Crystal, Space group, Theory, Predicted band-gap energy [eV]
YCu2Al4Si, P4/nmm, ML-DFT (r2SCAN), 0.00
Sr5Ni2Ag, I4/mcm, ML-DFT (r2SCAN), 0.00